A fitted model's guesses for materials that may not exist:

Calculations on the I-42d CuAlSe₂(110)/Cmcm InI(111) heterointerface with ML-r²SCAN+rVV10 with HSE06 band edges yield a valence band offset Ev(CuAlSe₂) − Ev(InI) of -0.37 eV.
With ML-r²SCAN+rVV10 with HSE06 band edges, we obtain for the P6₃/mmc BaNiO₃(10-10)/Fd-3m MgAl₂O₄(110) heterointerface a valence band offset Ev(BaNiO₃) − Ev(MgAl₂O₄) of 0.30 eV.
Calculations on the P6₃/mmc InGaO₃(11-20)/Fd-3m Si(100) heterointerface with ML-r²SCAN+rVV10 with HSE06 band edges yield a valence band offset Ev(InGaO₃) − Ev(Si) of -3.04 eV.
With ML-r²SCAN+rVV10 with HSE06 band edges, we obtain for the P-3m1 ZrSe₂(0001)/R3m InSe(0001) heterointerface a valence band offset Ev(ZrSe₂) − Ev(InSe) of -0.18 eV.
With ML-r²SCAN+rVV10 with HSE06 band edges, we obtain for the Fm-3m SrCl₂(111)/R-3c Ga₂O₃(01-12) heterointerface a valence band offset Ev(SrCl₂) − Ev(Ga₂O₃) of 0.19 eV.
With ML-r²SCAN+rVV10 with HSE06 band edges, we obtain for the I-42d AgAlSe₂(101)/I4₁/amd HfSiO₄(100) heterointerface a valence band offset Ev(AgAlSe₂) − Ev(HfSiO₄) of 3.73 eV.
With ML-r²SCAN+rVV10 with HSE06 band edges, we obtain for Fm-3m SnTe(100) on P-421m BaS3(100) a valence band offset Ev(SnTe) − Ev(BaS₃) of 1.93 eV.
With ML-r²SCAN+rVV10 with HSE06 band edges, we obtain for the Pmc2₁ InGaN₂(100) [wurtzite (11-20)]/F-43m CdTe(110) heterointerface a valence band offset Ev(InGaN₂) − Ev(CdTe) of -0.65 eV.
With ML-r²SCAN+rVV10 with HSE06 band edges, we obtain for Pnma YFeO3(100) on Pa-3 RuTe2(111) a valence band offset Ev(YFeO₃) − Ev(RuTe₂) of -1.49 eV.
Calculations on the I4/mmm Sr₂TiO₄(001)/F-43m ZnS(100) heterointerface with ML-r²SCAN+rVV10 with HSE06 band edges yield a valence band offset Ev(Sr₂TiO₄) − Ev(ZnS) of -1.06 eV.
Calculations on the I4/mmm Bi₂O₂Se(103)/P6₃/mmc YSF(10-10) heterointerface, lattice match 3 with ML-r²SCAN+rVV10 with HSE06 band edges yield a valence band offset Ev(Bi₂O₂Se) − Ev(YSF) of 0.91 eV.
With ML-r²SCAN+rVV10 with HSE06 band edges, we obtain for the P-3m1 CaI₂(0001)/P-3m1 MgI₂(0001) heterointerface a valence band offset Ev(CaI₂) − Ev(MgI₂) of -0.13 eV.